Properties predicted by machine learning for materials that may not exist (not first-principles results)

At the ML-r2SCAN with HSE06 band edges level, the V_Zr defect in SrZrTeO6 [P312] (under the most favorable growth conditions for the defect) (remark: further charges may be stable) shows a formation energy with Fermi level in mid gap of 5.79 eV. According to ML-r2SCAN with HSE06 band edges, Al on Si's site in Mg2Si2As3P [C2] (in the growth that favours it most) (remark: further charges may be stable) has a formation energy with Fermi level in mid gap of 0.49 eV. At the ML-r2SCAN with HSE06 band edges level, the Hf_V defect in YVO2(SeO3)2 [Cm] (under the most favorable growth conditions for the defect) (remark: further charges may be stable) shows a formation energy with Fermi level in mid gap of 1.89 eV. According to ML-r2SCAN with HSE06 band edges, the Mn_Bi defect in ErBi2O4Cl [P4/mmm] (under the most favorable growth conditions for the defect) (remark: further charges may be stable) has a formation energy with Fermi level in mid gap of 1.12 eV. At the ML model of the study of a defect (r2SCAN, against HSE06's band edges) level, interstitial In in Li2BeB2O5 [C2/c] (remark: further charges may be stable) shows a defect's formation energy in mid-gap, under the growth that favours it of 4.63 eV. According to ML-r2SCAN with HSE06 band edges, the N_O defect in La2SiO5 [C2/c] (under the most favorable growth conditions for the defect) (remark: further charges may be stable) has a formation energy with Fermi level in mid gap of 1.50 eV. According to an ML model of the study of a defect (r2SCAN, against HSE06's band edges), the Sn_P defect in MgP2 [Pna21] (remark: further charges may be stable) has a defect's formation energy in mid-gap, under the growth that favours it of 1.80 eV. At the ML-r2SCAN with HSE06 band edges level, the W_Ta defect in Li4Ta3NbO12 [R3] (under the most favorable growth conditions for the defect) (remark: further charges may be stable) shows a formation energy with Fermi level in mid gap of -0.89 eV.